Formula	Symmetry	Theory	Remark	Predicted band gap [eV]
Ba5SnSb2	Cmcm	ML-HSEsol	-	0.1
triclinic IrRu11O48	P1	ML-HSE	-	1.7
orthorhombic CaPtSr	Pnma	ML-HSE	-	0.0
Sm6Ga2Os2O17	Pnn2	an ML model of an optimally tuned hybrid with spin-orbit coupling	4f levels left out	2.8
C9H11N3O2	Fm-3m	ML-HSE	-	4.3
monoclinic Al6IrRh5	P2/m	ML-HSE	-	0.0
Cu2HgSnTe3S	Cm	ML-HSE	-	0.4
cubic BiY3O6	Ia-3	ML-DD-RSH-CAM with spin-orbit coupling	-	4.1
orthorhombic RhAgLi2F8	Cmmm	ML-HSE	-	1.8
tetragonal USc2O6	P42/mnm	ML-HSE	-	3.8
rhombohedral HgGa4CdTe6Se2	R3	ML-HSE	-	1.7
trigonal V7S8	P3121	ML-HSE	-	0.8